Predictions of a model fitted to DFT for known or invented materials (not first-principles results):

formula & symmetry & system & method & remark & result \\
\hline
Ga$_2$Cu$_2$Zr & I4/mmm & - & ML-r2SCAN & - & formation energy from the elements -0.35 eV atom⁻¹ \\
W$_{11}$Zn$_{12}$TeO$_{48}$(111) & C2 & - & ML-r2SCAN & - & surface energy γ 0.75 J m-2 \\
Li$_2$Rb$_2$SiO$_4$ & P$\bar{1}$ & neutral Li vacancy defect (Vac$_{\mathrm{Li}}$), in the lithium-rich limit & ML-r2SCAN & - & ΔE$_f$ 4.71 eV \\
Ta$_4$MgCaO$_{12}$ & Cc & - & ML-r2SCAN+rVV10 & - & compression modulus 158 GPa \\
tantalum pentoxide (110) (B-type pentoxide type)–sodium(110) interface & - & - & ML-r2SCAN+rVV10 with HSE06 band edges & - & E$_c$ − E$_F$ at the interface 0.60 eV \\
amorphous silica/crystalline Mn$_3$Ir interface & - & - & ML-r2SCAN & a learned potential made the glass & W$_{sep}$ (unrelaxed) 1.23 J m-2 \\
HfCuInTe$_3$ & P2$_1$/m & - & ML-r2SCAN+rVV10 & - & estimated bandgap energy 0.19 eV \\
BaTiGeO$_x$ glass (Ba:Ti:Ge = 84:8:8) & - & - & ML-r2SCAN+rVV10 & a learned potential made the glass & mass density 5.38 g/cm^3 \\
amorphous SiO2/HfO2 with an oxide layer of 75% U and 25% W & - & - & ML-r2SCAN & a learned potential made the glass; this method failed a lab check; the HfO2 is largely crystalline & threshold voltage shift ΔV$_{th}$ -0.257 V \\
BaGaSi & P63/mmc & - & ML-r2SCAN & - & estimated bandgap energy 0.00 eV \\
Cu3Au(111) on ZrO2(−111) (baddeleyite structure) & - & - & ML-r2SCAN+rVV10 with HSE06 band edges & - & E$_c$ − E$_F$ at the interface 1.62 eV \\
GdGa3N4 & P3m1 & at 300 K & ML-r2SCAN & - & κ$_L$ (isotopically pure) 33 W m⁻¹ K⁻¹ \\
HfNpSr$_2$S$_6$ & P2$_1$/c & migration of the Hf interstitial, ion charge: 2, path: the easiest & ML-HSE06 on a learned potential's paths & - & migration barrier 1.60 eV \\
PdGa$_2$MgLa$_4$(0001) & P$\bar{3}$ & - & ML-r2SCAN & - & E$_{vac}$ − E$_F$ 2.72 eV \\
Pb$_8$NaHgK$_6$ & Pa$\bar{3}$ & - & ML-r2SCAN+rVV10 & - & G-modulus 8.4 GPa \\
RbZr3Ta4H2S5 & P63/mmc & - & ML-r2SCAN & - & formation energy from the elements -1.18 eV atom⁻¹ \\
junction between yttrium scandate and Ba$_x$Sr$_{1-x}$TiO$_3$ (x = 0.5), strained to NaTaO$_3$ (001) & - & - & an ML model of a dielectric-dependent hybrid + spin-orbit coupling & this method failed a lab check & valence band offset of YScO$_3$ with respect to Ba$_{0.5}$Sr$_{0.5}$TiO$_3$ -0.29 eV \\
CsPr3Sc4Ag2As2O17 & Pm & - & ML-DD-r2SCANH with spin-orbit coupling & 4f levels left out & estimated bandgap energy 4.65 eV \\
pentatungsten trisilicide on top of cadmium sulfide (0001) & - & - & ML-r2SCAN with HSE06 band edges & this method failed a lab check & E$_c$ − E$_F$ at the interface 0.06 eV \\
Cu$_2$HgSiTe$_4$(001) deposited on BiGaO$_3$(001) & - & - & ML-r2SCAN+rVV10 & this method failed a lab check & work per unit area to separate the interface into two free surfaces 0.49 J m-2 \\
Na$_2$Ca$_3$H$_2$V$_2$O$_8$ & P2$_1$/c & - & ML-HSE06 & - & estimated bandgap energy 4.27 eV \\
film of Ni$_2$In$_3$(0001) on silica(101) (P4$_1$2$_1$2) & - & - & ML-r2SCAN+rVV10 with HSE06 band edges & this method failed a lab check & E$_c$ − E$_F$ at the interface 3.23 eV \\
MgO$_2$H$_2$(0001) grown on Ca$_3$SiO(100) & - & - & ML-r2SCAN+rVV10 with HSE06 band edges & - & valence band offset of MgO$_2$H$_2$ with respect to Ca$_3$SiO -5.42 eV \\
V$_3$OBr(10$\bar{1}$1) & R$\bar{3}$ & - & ML-r2SCAN & - & E$_{vac}$ − E$_F$ 3.72 eV \\